Learned estimates of DFT results for known or invented materials.

Rb2W3O10 (space group C2/c) was studied in ML-r2SCAN, where its ε_s equals 11.
Within ML-r2SCAN, BaRa3Ac2La2O10 (space group Cc) is found to have an ε_s of 34.
Within ML-r²SCAN and HSE06, Cs3OsO6 (space group P6_3/mmc) is found to have an ε_s of 8.
Sr2SnSe2S2 (space group Ama2) was studied in ML-r²SCAN and r²SCAN+rVV10, where its ε_s equals 11.
Within ML-r²SCAN and r²SCAN+rVV10, HfZrS2O2 (space group P-1) is found to have an ε_s of 18.
Sr3AlHO4 (space group I4/mcm) was studied in ML-r2SCAN, where its ε_s equals 17.
Within ML-r²SCAN and HSE06, C9H9CuNO2S (space group P-1) is found to have an ε_s of 4.1.
Within ML-r²SCANh, CaWON2 (space group Pna2_1) is found to have an ε_s of 47.
Within ML-r2SCAN, SrPb2O2Cl2 (space group C2/m) is found to have an ε_s of 14.
Within ML-PBEsol+U, CaGd2PtO6 (space group P2_1/c) is found to have an ε_s of 18.
CuTaO3I (space group P-1) was studied in ML-r²SCAN and HSE06, where its ε_s equals 14.
Within ML-r²SCAN and HSE06, CdRhF6 (space group R-3) is found to have an ε_s of 5.7.
BaMgZnV2O8 (space group Iba2) was studied in ML-r²SCANh, where its ε_s equals 11.
Within ML-r2SCAN, FeAsO (space group P2_1/c) is found to have an ε_s of 26.
Within ML-r2SCAN, CoAs4Pt5O16 (space group Pna2_1) is found to have an ε_s of 10.
Within ML-r²SCAN+U and HSE06, Mg14FeAlO16 (space group Pmmm) is found to have an ε_s of 11.